Approximate values from a learned model for materials that may not exist (not simulated directly):

| crystal | space group | theory | conduction-band density-of-states effective mass [m₀] |
|---|---|---|---|
| BaCaHF3 | Pn-3m, no. 224 | ML-r²SCAN | 1.4 |
| Rb2MgI3Cl | Immm, no. 71 | ML-r2SCAN+rVV10 | 0.4 |
| FrCu2ICl2 | P21/m | ML-r2SCAN+rVV10 | 0.3 |
| SrSn5Te6 | C2/m, no. 12 | ML-r2SCAN+rVV10 | 0.4 |
| CsB5O8 | P21/c | ML-r²SCAN | 0.6 |
| Hg7O3F2 | Pbcm, no. 57 | ML-r²SCAN | 1.0 |
| Ba3Ca9Zn2Ir2O19 | Cmcm, no. 63 | ML-r²SCAN | 10 |
| TlCrZrO6 | P4_2nm, no. 102 | ML-r2SCAN+U | 3 |
| Tl2PtBr2F4 | I4/mmm | ML-r2SCAN+rVV10 | 1.0 |
| RbSr4Sn3Br15 | C2/m | ML-r2SCAN+rVV10 | 1.5 |
| RbNaCaLu4O8 | P63 | ML-r²SCAN | 0.6 |
| CoYbF6 | R-3, no. 148 | ML-r²SCAN | 27 |
| C8H11N9O5 | P3m1 | ML-r2SCAN+rVV10 | 9 |
| C14H14BaCl2N2O4 | P-1, no. 2 | ML-r2SCAN+rVV10 | 8 |
| Rb2SrThTe4 | P2/m, no. 10 | ML-r2SCAN+rVV10 | 0.9 |
| La2SnMoO6 | P2_1/c, no. 14 | ML-r²SCAN | 4 |
| BaCa2Se3 | Immm | ML-r2SCAN+rVV10 | 0.8 |
| Cs2Li2LaBi3O8 | Cmcm, no. 63 | ML-r²SCAN | 1.0 |
| C16H18N2Se9 | P1 | ML-r2SCAN+rVV10 | 4 |
| LaCuMg2Se4 | Cmcm, no. 63 | ML-r²SCAN | 0.9 |
| Ba8Ag4AsP3 | R3m, no. 160 | ML-r2SCAN+rVV10 | 1.1 |
| YbPSe3 | P2_1/c, no. 14 | ML-r2SCAN+rVV10 | 2.0 |
| CsCuBr3 | C2/c, no. 15 | ML-r2SCAN+U+rVV10 | 9 |
| Zr3Ru3Sb4 | I-43d | ML-r²SCAN | 1.3 |